These calculated values have been blurred a little, so none is exact

At the approximate HSE06 hybrid DFT level, a F–O defect pair (F_O–O_i) in ordered Hf0.5Zr0.5O2 (space group Pc, monoclinic) (ordered arrangement of the alloy atoms) (remark: the host may rearrange around F_O–O_i(+2); the host may rearrange around F_O–O_i(+1)) shows a transition level below conduction band (+2/+1) of 4.5 eV.